Surrogate-model predictions

{"compound": "I4/mmm SrGa4(103) on P63/mmc C(0001)", "method": "ML-estimated r²SCAN+rVV10", "W_sep [J m-2]": 0.3}